Bi1 Cu3 Sc12 Sr4 (space group Im-3m, no. 229); ML-r²SCAN; size of the spin polarisation at Fermi level: 6.0 %